Output of a DFT surrogate (not simulated directly).

## VB (space group Pnma), (102) surface
ML-r²SCAN results
E<sub>surf</sub>: 3.75 J m-2